{"formula": "K2AgNdBr6", "sg": "P-3, #147", "xc": "ML-r²SCAN+rVV10", "hole mass [m_e]": 3.15}